Machine-learning estimates, not calculations

| Formula | Symmetry | System | Functional | Result |
|---|---|---|---|---|
| zinc-blende SiGe | F-43m | substitutional tin on the silicon site complexed with substitutional vanadium on the germanium site, an ordered alloy | ML-HSE | complex binding energy for Sn_Si^{0} + vanadium_Ge^{+} ⇌ (Sn_Si–vanadium_Ge)^{+} (isolated defects minus complex) 0.36 eV |
| A-type La2O3 | - | C_O–Na_La | ML-HSE | complex binding energy for neutral pair from neutral constituents (isolated defects minus complex) 5.09 eV |
| Al1 N1 | - | C_N–Sr_Al | ML-predicted HSE | complex binding energy for neutral pair from neutral constituents (isolated defects minus complex) 1.25 eV |
| m-ZrO2 | - | Ba_Zr–N_O | estimated HSE | complex binding energy for Ba_Zr^{2-} + N_O^{2+} ⇌ (Ba_Zr–N_O)^{0} (isolated defects minus complex) 1.82 eV |
| As1 Ga1 | - | Ta_Ga–N_i | ML-HSE | complex binding energy for Ta_Ga^{+} + N_i^{-} ⇌ (Ta_Ga–N_i)^{0} (isolated defects minus complex) 0.97 eV |
| 4H-SiC | - | Mg_Si–Cu_i | ML-predicted HSE | complex binding energy for neutral pair from neutral constituents (isolated defects minus complex) 3.35 eV |
| 2H-WSe2 | P63/mmc | Re on W's site next to interstitial Ni | estimated HSE | complex binding energy for Re_W^{-} + Ni_i^{0} ⇌ (Re_W–Ni_i)^{-} (isolated defects minus complex) 0.19 eV |
| theta-Al2O3 | - | N_O–Na_i | ML-HSE | complex binding energy for N_O^{0} + Na_i^{+} ⇌ (N_O–Na_i)^{+} (isolated defects minus complex) 0.06 eV |